None of the values below was calculated or measured; each is a machine-learned estimate of what the named method would yield. Some random noise has been added.

We report the ML-predicted r2SCAN segregation energy per dopant atom for the Li interstitial at the Si(110) face beneath a layer of Mo3Si (remark: an idealized interface) as about -0.79 eV.
This section concerns the PtGe2/Ge(111) heterointerface hosting an interstitial Ni atom (remark: an idealized interface), whose interfacial segregation energy (energy at the preferred interface site, taking the semiconductor interior as zero) in ML-predicted r2SCAN is about -1.6 eV.
The ML-predicted r2SCAN number for the bulk-to-interface segregation energy of the W_i defect at the buried interface of SrSi-covered SiGe(110) (remark: an idealized interface) is -1.6 eV.
Our ML-predicted r2SCAN estimate of the solute segregation energy (energy with the dopant at its preferred interface site less that with it in the semiconductor) for an extra vanadium atom between lattice sites at the Pd2Si/Ge(111) interface (remark: an idealized interface) is -2.7 eV.
For Li at an interstitial site sitting between the amorphous Hf0.9Si0.1O1.45N0.36 film and the SiGe(001) surface (remark: an idealized interface; a learned potential made the glass), we find the ML-predicted r2SCAN segregation energy (energy change on moving the dopant from inside the semiconductor to its most stable interface site) to be -2.2 eV.
For the IrGe/Si(111) interface with one B atom in an interstitial position (remark: an idealized interface), the ML-predicted r2SCAN segregation energy (dopant energy at the best interface site minus that inside the semiconductor) is -2.6 eV.
The predicted dopant segregation energy (positive if the dopant prefers the semiconductor interior to every interface site) for the Zr5Si3/Si(111) heterointerface hosting one Ti atom in an interstitial position (remark: an idealized interface), using ML-predicted r2SCAN, is -2.3 eV.
Based on ML-predicted r2SCAN, the dopant segregation energy (best interface site relative to the semiconductor interior, negative if the interface is preferred) for an interstitial O atom at the junction of LaGe and Si(111) (remark: an idealized interface) is estimated at -1.47 eV.
System: the Cr_i defect at the junction of amorphous Tb2O3 and Si(001) (remark: an idealized interface; a learned potential made the glass); functional: ML-predicted r2SCAN; dopant segregation energy (best interface site relative to the semiconductor interior, negative if the interface is preferred): -2.6 eV.
Within ML-predicted r2SCAN, the energy of segregation (dopant at the optimal interface site minus dopant in the semiconductor) for B on a host lattice site at the buried interface of Sr5Si3-covered SiGe(001) (remark: an idealized interface) comes to -0.6 eV.
In this work, the dopant segregation energy (positive if the dopant prefers the semiconductor interior to every interface site) for an extra Cl atom between lattice sites at the interface of Ni5Ga3 on Si(001) (remark: an idealized interface) at the ML-predicted r2SCAN level is -2.4 eV.
